Crystal  Space group  Functional  Isotropic average of the lattice thermal conductivity tensor at 300 K without isotopic disorder (phonon Boltzmann equation, r2SCAN meta-GGA) [W/m·K]
triclinic Cs6BaCd2Ge3O12  #2  ML-DFT (r2SCAN)  0.56